| Compound | Symmetry | Case | Method | Remark | Result |
|---|---|---|---|---|---|
| Ca3Ag3Al8 | Immm | - | ML-DFT-r2SCAN | - | resistivity times mean free path along worst axis 27.2 ×10⁻¹⁶ Ω m² |
| Sr6TeSe2S3 | C2/m | - | ML-r2SCAN+rVV10 | - | hole mass (along c) 0.99 m_e |
| NiGaZn4 | C2/m | - | ML-DFT-r2SCAN | probably metallic, and in good metals electrons carry most of the heat | minimum lattice thermal conductivity 0.89 W/(m K) |
| LiSb3O8 | Cm | at 300 K | ML-DFT-r2SCAN | - | median speed (heat carriers) 3.35 km/s |
| B8H8Cl2O4S | P-1 | - | ML-r2SCAN+rVV10 shifted to the HSE06 gap | - | refractive index at 589 nm 1.75 |
| BaLa2Se4 | I-42d | T = 300 K | ML-r2SCAN+rVV10 | - | median free path (heat carriers) 15.3 nm |
| Na5WO4I | Cmc2_1 | - | ML-DFT-r2SCAN | - | largest harvesting figure 0.46 GPa |
| Ba2Ca6ZnGa | R-3m | - | ML-DFT-r2SCAN | - | interband ε2 (0.75 eV) 41.1 |
| Mg2Pt2In | Immm | - | ML-DFT-r2SCAN | - | elastic constant (C66) 58.4 GPa |
| Ca2SrScS4 | P2/m | - | ML-r2SCAN+rVV10 | - | resistivity times mean free path 27.1 ×10⁻¹⁶ Ω m² |
| PaIBr6 | C2/m | - | ML-r2SCAN+rVV10 shifted to the HSE06 gap | - | birefringence at long wavelengths 0.37 |
| HfMn2C2 | P6_3/mmc | - | ML-DFT-r2SCAN | - | largest atomic moment 2.23 μB |
| Ra₃Cu₉PtW₂O₂₀ | P2₁3 | Tb on the Pt site, at the allowed chemical potentials that minimize its formation energy | ML-r2SCAN with HSE06 band edges | further charges may be stable | formation energy with Fermi level at valence band top (charge -1) 2.98 eV |
| TbLa2O4Br | P4/mmm | - | ML-DFT-r2SCAN | - | isochoric specific heat at 298 K 0.292 J/(g K) |
| YZn5 | Cmmm | - | ML-DFT-r2SCAN | - | hydrostatic bulk modulus 79 GPa |
| CrSc6Se3O2 | C2/m | - | ML-DFT-r2SCAN | - | density 4.71 g/cm³ |
| Mg2Ni2Zr | P4/mbm | - | ML-DFT-r2SCAN | - | permittivity at 633 nm (ε2) 22.4 |
| Fe5Si3NiGe2 | P1 | - | ML-DFT-r2SCAN | - | widest phonon gap 13 cm-1 |
| NbW2Mo | Immm | - | ML-DFT-r2SCAN | - | interband ε2 (0.75 eV) 31.2 |
| Sr2ZnPtO6 | P2_1/c | - | ML-DFT-r2SCAN | - | zero point energy 53.6 meV/atom |
| ScTeS | P4/nmm | - | ML-r2SCAN+rVV10 | - | interband ε2 (1.25 eV) 2.54 |
| Sm5Bi3 | P6_3/mcm | - | ML-DFT-r2SCAN | - | reflectance (550 nm) 39.2 % |
| ZnMnZrS4 | Pmmm | - | ML-DFT-r2SCAN | - | lowest plasma frequency 0.48 eV |
| Sr2RhMg3Ge4 | P-4m2 | - | ML-DFT-r2SCAN | - | interband ε2 (0.75 eV) 38.3 |